Estimated by a model fitted to DFT

[ML-predicted r2SCAN] zincblende BN, La_{i} diffusion, q=+3: migration barrier = 2.88 eV
[ML-predicted r2SCAN] rutile GeO2, Mn_{i} diffusion, q=+2: migration barrier = 0.38 eV
[ML-estimated HSE06] SiC in F-43m, Ti migration by the interstitial mechanism, 3C, charge +2: migration barrier = 2.41 eV
[estimated r2SCAN] rutile SnO2, Si_{i} diffusion, q=+2: migration barrier = 1.09 eV